Surrogate-model predictions

## HfO2 (space group Pca21), Cd on Hf's site next to interstitial Cu
estimated HSE06 results
remark: shallow levels aren't counted
transition level ε(1+/0) measured from the VBM: 1.08 eV

## θ-Al2O3 (space group C2/m), Mg on Al's site next to S on O's site
estimated HSE06 results
remark: shallow levels aren't counted
transition level ε(4+/2+) measured from the VBM: 0.81 eV

## monoclinic gallium sesquioxide, P-C pair (PO–CO)
estimated HSE06 results
remark: shallow levels aren't counted
transition level ε(1+/1-) measured from the VBM: 2.83 eV

## 4H-carborundum, Sc-Pt pair (ScSi–PtC)
ML-estimated HSE06 results
remark: shallow levels aren't counted
transition level ε(1-/2-) measured from the VBM: 2.8 eV

## HfZrO4 (space group Pc), O on Zr's site next to P on O's site, an ordered alloy
surrogate HSE06 results
remark: shallow levels aren't counted
transition level ε(1-/3-) measured from the VBM: 3.56 eV

## 2H-aluminium nitride, vacancy-Te pair (VAl–TeN)
ML-predicted HSE06 results
remark: shallow levels aren't counted
transition level ε(3+/2+) measured from the VBM: 0.96 eV